Estimated by a model fitted to DFT

We ran estimated r²SCAN+rVV10 on the cubic LuRh2(111)/cubic Ac(111) interface and found that its ideal work of separation is 3.5 J m⁻².
When the cubic Ag(111)/tetragonal Nb3Si(100) interface is calculated with estimated r²SCAN+rVV10, the ideal work of separation is 2.43 J m⁻².
We ran estimated r²SCAN+rVV10 on P-421c Pd4Se(100) on Immm K2PtS2(011) (remark: this method failed a lab check: work of separation) and found that its ideal work of separation is 1.18 J m⁻².
We ran estimated r²SCAN+rVV10 on Nb(110) on C-ended Ti3AlC(001) (antiperovskite structure) (remark: this method has passed no lab check, and failed one on pairs that react) and found that its ideal work of separation is 3.89 J m⁻².
We ran estimated r²SCAN+rVV10 on the cubic Al(110)/tetragonal ZrO2(001) interface (remark: this method failed a lab check: work of separation) and found that its ideal work of separation is 1.12 J m⁻².
When the orthorhombic Cu3Ge(001)/orthorhombic GeAsSe(001) interface is calculated with estimated r²SCAN+rVV10 (remark: this method failed a lab check: work of separation), the ideal work of separation is 0.63 J m⁻².
When Fm-3m PtIn2(111) on P63/mmc NiSb(10-10) is calculated with estimated r²SCAN+rVV10, the ideal work of separation is 1.49 J m⁻².
When the rhombohedral RbTbSe2(0001)/trigonal CaMg2Bi2(0001) interface is calculated with estimated r²SCAN+rVV10, the ideal work of separation is 0.26 J m⁻².